Estimated by a model fitted to DFT

formula, method, remark, work per unit area to separate the interface into two free surfaces [J/m²]
LaCuOS(001)/TlBr(100) interface, surrogate r2SCAN+rVV10, -, 0.73
MoP₂(010)/K₂HgO₂(110) interface, surrogate r2SCAN+rVV10, this method failed a lab check: work of separation, 0.41